Surrogate-model predictions

compound & case & functional & result \\
\hline
rutile TiO$_2$ & Co interstitial defect complexed with a Ca dopant on a Ti site & ML-estimated HSE06 & binding energy E$_b$ (> 0 is attractive) for Fermi level at the host's own trapped hole's level 0.41 eV \\
4H-SiC & Ni dopant on a C site complexed with a B dopant on a Si site & ML-estimated HSE06 & binding energy E$_b$ (> 0 is attractive) for B$_\text{Si}$′ + Ni$_\text{C}^{••}$ ⇌ (B$_\text{Si}$–Ni$_\text{C}$)$^{•}$ 2.65 eV \\
theta-Al$_2$O$_3$ & Sc dopant on an Al site complexed with an Ag dopant on an Al site & ML-predicted HSE06 & binding energy E$_b$ (> 0 is attractive) for Ag$_\text{Al}$′′ + Sc$_\text{Al}^{×}$ ⇌ (Ag$_\text{Al}$–Sc$_\text{Al}$)′′ 0.14 eV \\
2H-AlN & Nb dopant on an Al site complexed with a Mg dopant on an Al site & ML-predicted HSE06 & binding energy E$_b$ (> 0 is attractive) for Fermi energy at the valence band edge 0.45 eV \\